Estimates, from a fitted model

# ML-estimated band-gap energy [electronvolts]; ML-estimated bulk modulus [gigapascals]; ML-estimated energy of formation [eV per atom]; ML-estimated volume per atom [Å³]; ML-estimated total thermal conductivity [W/(m K)]
Cs$_{0.86}$Rb$_{0.14}$SnI$_3$ 1.31 13.9 -1.02 45.3 0.332
Na$_2$SnAs$_2$S$_6$ (#147) 1.87 24.1 -0.62 23.5 1.07
Tb$_{0.2}$Gd$_{0.8}$BS$_3$ 2.78 68 -1.46 19.62 1.51
Ga$_5$Se$_6$ (#12) 2.12 38.0 -0.82 24.6 4.44
Li$_{0.6}$Ag$_{0.4}$PrPbO$_3$ 2.60 65 -2.21 16.07 1.05
Ba$_3$SnS$_5$ 2.64 37.7 -1.84 28.4 0.88
Sn$_{0.24}$In$_{2.76}$S$_4$ 2.02 54 -0.70 23.1 1.26
Cs$_3$Ga$_3$Si$_7$S$_{20}$ 3.75 23.7 -1.08 25.2 1.12
SrLa0.06Pr1.94ZnO5 4.47 124 -3.15 14.27 1.88
NaTaMoO$_6$ 3.37 77 -2.47 13.29 2.27
Tb$_2$Cl$_4$S 4.24 47.8 -2.54 23.8 0.98
GaCuO$_{0.1}$S$_{1.9}$ 2.38 94 -0.76 18.48 3.56
WO$_{2.95}$S$_{0.05}$ (#129) 2.58 126 -2.16 14.29 6.9
Mg$_3$Sb$_{0.995}$Bi$_{0.995}$Se$_{0.001}$Te$_{0.009}$ 0.22 43.3 -0.43 26.7 1.26
CaNa$_3$O$_{10}$Sb$_5$ 3.14 34.6 -1.83 16.83 1.48
CdDy$_{0.25}$Sb$_{0.75}$S$_2$Cl 2.14 36.6 -0.93 24.0 0.60
O7Rb4S3Sn2 3.38 29.5 -1.72 21.0 1.22
Cu$_{1.92}$Ni$_{0.08}$O 2.36 115 -0.61 12.72 4.18
Ru$_{0.08}$Re$_{0.92}$O$_2$ 0.69 271 -1.54 10.73 11.1
Cr2Mo2O7 1.19 199 -2.17 10.31 9.6
Bi$_2$InSe$_4$Cl 1.12 39.3 -0.54 26.5 0.55
Ag$_2$PbO$_3$ 1.15 96 -0.53 15.18 1.49
ZnSe$_{0.7}$O$_{0.3}$ 2.29 81 -1.08 19.14 4.18
LiBr$_{0.95}$Cl$_{0.05}$ 7.35 26.8 -1.83 20.8 1.39